ML estimates for materials that may not exist.

Re(0001)/SrO(110) interface by ML-r²SCAN+rVV10 with HSE06 band edges -> φBn 1.33 eV
RuAl(110)/zinc blende-type SiC(110) interface by ML-r²SCAN+rVV10 with HSE06 band edges -> φBn 0.68 eV
Os(0001)/SnO2(110) interface by ML-r²SCAN+rVV10 with HSE06 band edges -> φBn 0.09 eV
Rh(111)/CaMoO4(112) interface by ML-r²SCAN+rVV10 with HSE06 band edges -> φBn 1.03 eV
K(110)/bixbyite-type In2O3(110) interface by ML-r²SCAN+rVV10 with HSE06 band edges -> φBn -0.56 eV
Na(110)/Li2SiO3(100) interface by ML-r²SCAN+rVV10 with HSE06 band edges -> φBn 1.69 eV
TiN(001) on CaWO4(112) (scheelite structure) by ML-r²SCAN+rVV10 with HSE06 band edges -> φBn 0.61 eV
Ni(001)/LiTaO3(11−20) interface by ML-r²SCAN+rVV10 with HSE06 band edges -> φBn 1.52 eV
Ir(111)/PbF2(111) interface by ML-r²SCAN+rVV10 with HSE06 band edges -> φBn 2.92 eV
Os(0001)/Ta2O5(111) interface by ML-r²SCAN+rVV10 with HSE06 band edges -> φBn 1.37 eV
W(110)/KBr(001) interface by ML-r²SCAN+rVV10 with HSE06 band edges -> φBn 1.99 eV
Ag(001)/PbO(001) interface by ML-r²SCAN+rVV10 with HSE06 band edges -> φBn 0.63 eV
Pt3Sn(111)/baddeleyite-type HfO2(001) interface by ML-r²SCAN+rVV10 with HSE06 band edges -> φBn 2.17 eV
Os(0001)/LiYF4(112) interface by ML-r²SCAN+rVV10 with HSE06 band edges -> φBn 4.47 eV
Sn(100)/PbO(001) interface by ML-r²SCAN+rVV10 with HSE06 band edges -> φBn 1.00 eV
Pd(111)/MgTiO3(10−14) interface by ML-r²SCAN+rVV10 with HSE06 band edges -> φBn 1.75 eV
Ag(001)/YF3(001) interface by ML-r²SCAN+rVV10 with HSE06 band edges -> φBn 4.27 eV
Cr(110)/BaF2(111) interface by ML-r²SCAN+rVV10 with HSE06 band edges -> φBn 2.44 eV
Ba(110) on WO3(001) (monoclinic tungsten trioxide structure) by ML-r²SCAN+rVV10 with HSE06 band edges -> φBn 0.00 eV
W(110)/Sn-ended CaSnO3(010) interface by ML-r²SCAN+rVV10 with HSE06 band edges -> φBn 0.81 eV
Pt3Sn(111)/PbF2(111) interface by ML-r²SCAN+rVV10 with HSE06 band edges -> φBn 2.82 eV
Al(111) on Na2O(111) (antifluorite structure) by ML-r²SCAN+rVV10 with HSE06 band edges -> φBn 2.10 eV
Pd(001)/β-gallia-type Al2O3(100) interface by ML-r²SCAN+rVV10 with HSE06 band edges -> φBn 3.07 eV
Cu(001)/SrHfO3(001) interface by ML-r²SCAN+rVV10 with HSE06 band edges -> φBn 2.01 eV